ML-HSE06 hybrid DFT predicts that the (210) face of zinc telluride (Pa-3) (from the bulk band edges) has an ionization energy of 5.46 eV.
ML-r2SCAN+rVV10 gives the (001) surface of Rb6PtGe2S8 (P-1) (from the bulk band edges) an ionization energy of 3.90 eV.
ML-r2SCAN meta-GGA gives the (001) face of Cs1 O8 Se2 Sm1 (P-1) (from the bulk band edges) (remark: 4f levels left out) an ionization energy of 7.49 eV.
ML-r2SCAN+rVV10 gives the (011) surface of Ca3Mg2Be4BAsS13 (Pnma) (from the bulk band edges) an ionization energy of 6.28 eV.
ML-HSE06 hybrid DFT gives the (110) face of Cs2 Ge1 Li2 O4 (Ibam) (from the bulk band edges) an ionization energy of 4.23 eV.
ML-r2SCAN+rVV10 gives the (011) face of Ca5 Sr7 Te12 (Immm) (from the bulk band edges) an ionization energy of 4.64 eV.
ML-HSE06 hybrid DFT gives the (101) face of Fe1 Ge1 Li4 O6 (C2) (from the bulk band edges) an ionization energy of 6.42 eV.
ML-HSE06 hybrid DFT predicts that the (0001) face of Cs2 F12 K1 Sc3 (R-3m) (from the bulk band edges) has an ionization energy of 8.26 eV.
ML-HSE06 hybrid DFT predicts that the (001) surface of NiSeAsP (I212121) (from the bulk band edges) has an ionization energy of 5.46 eV.
ML-r2SCAN meta-GGA gives the (100) face of Ga1 O8 Se2 V1 (P2_1/c) (from the bulk band edges) an ionization energy of 7.75 eV.
ML-r2SCAN meta-GGA predicts that the (001) face of zinc molybdate (I4_1/a) (from the bulk band edges) has an ionization energy of 8.16 eV.
ML-HSE06 hybrid DFT gives the (010) face of C8H8CoMo4O2Te2 (P2_1/c) (from the bulk band edges) an ionization energy of 4.52 eV.